Surrogate-model predictions

According to ML-r2SCAN+rVV10, Mo-terminated rhombohedral MoB2-structured MoB2(0001) covered by La(111) (remark: this method has passed no lab check, and failed one on pairs that react) has a work of interfacial separation per unit area of 3 J m⁻².